ML-r2SCAN+rVV10 predicts that monolayer SnO on HfTe2 has a work of adhesion W_adh for rigid separation of 0.20 J m-2.
ML-r2SCAN gives GaSr2Ge3 [Fmmm] a ΔE_f of -0.54 eV atom⁻¹.
ML-HSE06 predicts that antisite Cu on the Si sublattice (Cu_Si) in Cu2SiSeS2 [Imm2] (remark: further charges may be stable) has an acceptor ionization energy (0/−1) of 0.21 eV.
ML-r2SCAN+rVV10 gives K2SiF6(111) [Fm-3m] on top of C(0001) [P6_3/mmc] (remark: this method failed a lab check) a work of separation of 0.27 J m-2.
ML-r2SCAN predicts that the (001) surface plane of ordered Sn0.2Ge0.8Te [Immm] has a ΔE_ads(OOH) at the r²SCAN level of 3.97 eV.
ML-r2SCAN+rVV10 gives MoP(0001) [P-6m2] on top of GeO2(110) [P4_2/mnm] (remark: this method failed a lab check) a work of separation of 2.40 J m-2.
ML-r2SCAN predicts that AlZn4Au3Y2 [P-4m2] has a modulus of rigidity (G) of 22.5 GPa.
an ML model of a learned potential gives amorphous La0.52Si0.3Mg0.11Y0.07O1.59 a density of 5.00 g cm⁻³.
ML-r2SCAN predicts that Ga2RhMg [Cmcm] has a ρ(300 K) of 17.8 uOhm cm.
ML-r2SCAN predicts that the AlAs(001)–Zr5Si3 interface has a specific interfacial energy of 0.51 J m-2.
ML-r2SCAN gives Ir3RhY2Ge4 [R-3m] a ΔE_f of -0.81 eV atom⁻¹.
ML-HSE06 + spin-orbit coupling gives the InxGa1−xSb (x = 0.125)–In0.1875Al0.6875Ga0.125Sb heterointerface, pseudomorphic on In0.125Al0.875Sb(001) (remark: this method failed a lab check) a valence-band offset (In0.125Ga0.875Sb minus In0.1875Al0.6875Ga0.125Sb) of 0.34 eV.
ML-r2SCAN predicts that amorphous SiO2/HfO2 with an oxide layer of 75% Ag and 25% Po (remark: a learned potential made the glass; this method failed a lab check; the HfO2 is largely crystalline) has a threshold voltage shift of -0.921 V.
ML-r2SCAN gives the (01-18) surface plane of ZnAuCs2 [R3m] an electron work function of 1.95 eV.
ML-r2SCAN+rVV10 predicts that Si(111) [Fd-3m] on top of PbSe(100) [Fm-3m], fit 4 (remark: this method failed a lab check) has a work of separation of 1.31 J m-2.
ML-HSE06 gives amorphous tantalum silicon titanium oxynitride (Si/(Ta+Si+Ti) = 0.31, Ti/(Ta+Si+Ti) = 0.07, N/(N+O) = 0.1) (remark: a learned potential made the glass) a predicted gap with tail states of 3.92 eV.
ML-r2SCAN predicts that the (110) surface of Si5Sb4 [I4/m] has a meta-GGA (r2SCAN) adsorption energy for *N of -0.23 eV.
ML-HSE06 gives the (10-1) surface plane of ordered Zr0.25Ti0.75O2 [P2/c] (from the bulk band edges) a valence band maximum below the vacuum level of 8.18 eV.
an ML model of a dielectric-dependent hybrid + spin-orbit coupling gives KNbO3/Ba0.5Sr0.5TiO3 on Ba0.5Sr0.5TiO3(001) (remark: this method failed a lab check) a conduction-band offset (Ba0.5Sr0.5TiO3 minus KNbO3) of 0.57 eV.
ML-HSE06 + spin-orbit coupling gives the InxGa1−xAs (x = 0.9375)–In0.625Ga0.375As0.4375Sb0.5625 heterointerface, pseudomorphic on GaSb(110) (remark: this method failed a lab check) a conduction-band offset (In0.625Ga0.375As0.4375Sb0.5625 minus In0.9375Ga0.0625As) of 0.45 eV.
ML-r2SCAN+rVV10 gives Cu(110) [Fm-3m] on top of Bi2GeO5(100) [Cmc2_1] (remark: this method failed a lab check) a work of separation of 1.37 J m-2.
ML-r2SCAN gives Al3PdMg2 [R-3m] a predicted bandgap of 0.00 eV.
ML-r2SCAN+U on a learned potential's paths predicts that Na diffusion via vacancies in Ca2Na14O9 [P-1] (ion charge: 1, path: the easiest) has a migration barrier E_m of 0.43 eV.
ML-r2SCAN+rVV10 predicts that ZnAu2SiTe4 [I-42m] has a bulk modulus B of 56 GPa.